Surrogate-model predictions

At the surrogate r²SCAN+rVV10 level, TaC (100) on PbBrF (001) (remark: this method failed a lab check: work of separation) shows a separation work of 0.52 J/m².
According to surrogate r²SCAN+rVV10, SrSe (100) on AcCl3 (10-10) has a separation work of 0.32 J/m².
According to surrogate r²SCAN+rVV10, Nb2Se (001) on GaS (0001) (remark: this method failed a lab check: work of separation) has a separation work of 0.45 J/m².
At the surrogate r²SCAN+rVV10 level, Ag (100) on Lu2O3 (110) (remark: this method failed a lab check: work of separation) shows a separation work of 0.96 J/m².
At the surrogate r²SCAN+rVV10 level, P-3m1 Ag2F(01-11) on Pmmn Ag3Sn(100) shows a separation work of 1.31 J/m².
At the surrogate r²SCAN+rVV10 level, VIr3 (110) on Hf3Te2 (001) shows a separation work of 1.89 J/m².
According to surrogate r²SCAN+rVV10, TaB2 (0001) on V (100) has a separation work of 6.2 J/m².
At the surrogate r²SCAN+rVV10 level, BaMg2P2 (0001) on MoO3 (100) shows a separation work of 0.95 J/m².
At the surrogate r²SCAN+rVV10 level, Hf (10-11) on NbC (100) shows a separation work of 3.76 J/m².
According to surrogate r²SCAN+rVV10, SmSI (0001) on AlP (111)A has a separation work of 0.33 J/m².
According to surrogate r²SCAN+rVV10, SrNb4O6 (001) on AuSn (10-10) has a separation work of 1.08 J/m².
According to surrogate r²SCAN+rVV10, Bi2In4S9 (100) on SrTiN2 (001) has a separation work of 0.57 J/m².
According to surrogate r²SCAN+rVV10, TiSb2 (112) on Pt (111) has a separation work of 3.26 J/m².
At the surrogate r²SCAN+rVV10 level, P63/mmc Hf(0001) on I41/amd Mg2NF(101) (remark: this method failed a lab check: work of separation) shows a separation work of 1.67 J/m².
According to surrogate r²SCAN+rVV10, Gd2BiO2 (101) on InSe (0001) (P-6m2) (remark: this method failed a lab check: work of separation) has a separation work of 0.63 J/m².
According to surrogate r²SCAN+rVV10, tetragonal PbTiO3 (100) on MgF2 (101) has a separation work of 0.85 J/m².